- Ca10La2Si5N8 (space group Amm2): ML-DFT-r2SCAN bulk modulus −V(∂P/∂V) 74 GPa
- O5Au4Bi (space group P4/mmm, No. 123): ML-DFT-r2SCAN bulk modulus −V(∂P/∂V) 108 GPa
- SiTa3S6 (space group P6_3/mcm, No. 193): ML-DFT-r2SCAN bulk modulus −V(∂P/∂V) 86 GPa
- ordered Hf0.5Ti0.5Nb (space group Immm, No. 71): ML-DFT-r2SCAN bulk modulus −V(∂P/∂V) 129 GPa
- SiRh6Cu (space group P4/mmm): ML-DFT-r2SCAN bulk modulus −V(∂P/∂V) 253 GPa
- SbPO4 (space group Pnma, No. 62): ML-r2SCAN+rVV10 bulk modulus −V(∂P/∂V) 44 GPa
- ordered Si0.25Ge0.75K (space group I4/mmm, No. 139): ML-DFT-r2SCAN bulk modulus −V(∂P/∂V) 19 GPa
- ScGa2Al (space group I-4m2, No. 119): ML-DFT-r2SCAN bulk modulus −V(∂P/∂V) 88 GPa
- Ru7Zn (space group I4/mmm): ML-DFT-r2SCAN bulk modulus −V(∂P/∂V) 284 GPa
- Al2InSn6Ir4 (space group Pm, No. 6): ML-DFT-r2SCAN bulk modulus −V(∂P/∂V) 120 GPa
- NbFe6Co (space group P4/mmm, No. 123): ML-DFT-r2SCAN bulk modulus −V(∂P/∂V) 178 GPa
- Ta3MoS6 (space group P6322): ML-DFT-r2SCAN bulk modulus −V(∂P/∂V) 115 GPa